Calculated results with some random noise added

Formula & Space group & Case & Functional & Remark & Result \\
\hline
ferroelectric orthorhombic HfO2 & - & vacancy of O next to a vacancy of O & approximate HSE06 & - & fixed-charge binding energy for v_O(+1) + v_O(+1) → v_O–v_O(+2) -0.33 eV \\
wurtzite GaN & P63mc & substitutional In on the Ga site as a nearest neighbour of the P_N substitutional defect & approximate HSE06 & - & ε(+2/+1) referenced to the valence band edge 0.02 eV \\
4H-SiC & - & Al in place of one Si atom paired with substitutional C on the Si sublattice & approximate HSE06 & - & complex binding energy with E_F at the valence band's top 0.24 eV \\
β-Ga2O3 & - & Mg_Ga substitutional defect with the Ga_i defect as its nearest neighbour & approximate HSE06 & - & transition level above valence band (+2/0) 4.12 eV \\
zinc-blende InP & - & nearest-neighbor pair of a P_In substitution and an O_P substitution & approximate HSE06 & - & binding energy at E_F = the conduction band's bottom 1.74 eV \\
zinc-blende SiGe & - & P on Ge's site next to P on Ge's site, an ordered alloy & approximate HSE06 & P_Ge–P_Ge can rearrange into a lower defect & binding energy with the Fermi level at the valence band's top -0.17 eV \\
HfZrO4 & Pc & nearest-neighbour configuration of the C-on-O substitution and the C_O substitutional defect, an ordered alloy & approximate HSE06 & a level of C_O–C_O may be missing & location of ε(+4/+2) above the valence band edge 2.12 eV \\
diamond cubic Si & - & Al on Si's site next to Sn on Si's site & approximate HSE06 & - & binding energy for Al_Si(-1) + Sn_Si(0) → Al_Si–Sn_Si(-1) 0.36 eV \\